Y2OCl3 in C2/m; ML-r2SCAN+rVV10 shifted to the HSE06 gap; onset of direct absorption at 10 per μm: 1.95 eV